Estimates, from a fitted model

# ML-estimated band-gap energy [electron volts]; ML-estimated compression modulus [gigapascals]; ML-estimated volume per atom [Å³ per atom]; ML-estimated ε_0; ML-estimated Young's modulus [gigapascals]
SrTe2S7 1.92, 20.4, 26.1, 15.0, 29.8
CoHg3Br8 2.86, 15.0, 30.6, 9.0, 17.0
Na₀.₅₃K₀.₄₇AsSe₂ 1.89, 17.9, 28.0, 13.3, 24.8
In₂Ba₃P₄S₁₆ 3.12, 28.0, 25.3, 9.6, 37.4
SnZnBaSe₄ (Ama2) 2.30, 29.1, 30.1, 10.0, 41.8
V₄Cs₅AsSe₁₂ 0.99, 16.5, 31.8, 9.6, 19.8
Ga₂Ag₂Se₃Te 1.58, 48.7, 25.6, 10.3, 47.4
Ag₂HgGeTe₀.₈Se₃.₂ (I-4) 0.86, 40.9, 26.5, 16.8, 35.0
Ag₂Zr₀.₅Ce₀.₅F₂S₂O₆ 3.17, 37.5, 14.99, 9.6, 39.9
Ag₃Ta₂Cs₃Se₈ 2.22, 15.6, 32.1, 7.4, 21.4
RhSmSe₃ 0.72, 93, 20.9, 20.5, 105
Tl2Te0.94Se0.06I6 1.43, 16.1, 40.1, 14.4, 18.8
EuSb₂O₄ (Cccm) 1.98, 39.7, 17.76, 11.8, 52
CrSbTeS₂ 0.62, 42.1, 22.6, 32.7, 61
Sb₈I₁.₂Cl₀.₈O₁₁ 2.75, 31.2, 19.08, 17.9, 46.5
Hf₀.₁Zr₀.₉Se₂ 1.07, 36.1, 25.1, 40.6, 56
HfLi₄Se₄ 2.82, 28.9, 22.0, 8.5, 39.1
BaTc₀.₉Mn₀.₁N₃ 1.24, 73, 16.59, 19.4, 90
Na₂.₈₅K₀.₁₅Bi 0.15, 21.0, 30.9, 15.9, 28.2
K₀.₂₅Cs₀.₇₅CuO₂ 1.58, 31.2, 20.3, 8.0, 34.8
HfAgYS₄ 1.90, 73, 22.9, 17.1, 65
NbNa₇P₄ 1.62, 28.9, 23.6, 10.7, 40.8
InHgAgTe₃ 0.67, 36.6, 32.9, 15.4, 37.3
CrSnLa₂O₆ 2.27, 160, 12.86, 21.0, 173
Na2HgFe2O6 1.47, 73, 12.85, 12.4, 70
Mo₈As₄S₃O₂₃ 1.80, 38.8, 14.80, 10.5, 64
CsTiAs0.01P1.99S8 1.82, 16.2, 26.1, 11.0, 24.9
ZnO₀.₉₅S₀.₀₅ 3.15, 136, 12.37, 8.5, 115
CsCd0.2W1.8O6 3.45, 66, 15.84, 19.3, 87
FeLa₅PO₇ 1.22, 109, 16.62, 21.9, 136
BiGaS3 1.83, 35.9, 24.2, 22.8, 47.2
I₀.₇Br₀.₃ 1.39, 7.8, 41.1, 5.2, 12.5